Within ML-r2SCANh, Ba₆GeO₈ (Fm-3m) is found to have an εs of 24.
Within ML-r2SCAN+U and HSE06, Na₈Co₃C₂O₁₂ (Cc) is found to have an εs of 8.